SmSc₄O (I4₁md, tetragonal) was studied in ML-r²SCAN, where its resistivity–mean free path product (ρλ) equals 30 ×10⁻¹⁶ Ω m².

Within ML-r²SCAN, Al₄Ni₂Co (P-1, triclinic) is found to have a resistivity–mean free path product (ρλ) of 17 ×10⁻¹⁶ Ω m².

Zn₃Ti₄V₂C₃ (C2/c, monoclinic) was studied in ML-r²SCAN, where its resistivity–mean free path product (ρλ) equals 22 ×10⁻¹⁶ Ω m².

Within ML-r²SCAN, CaSe₃Rh₄ (R-3m, rhombohedral) is found to have a resistivity–mean free path product (ρλ) of 28 ×10⁻¹⁶ Ω m².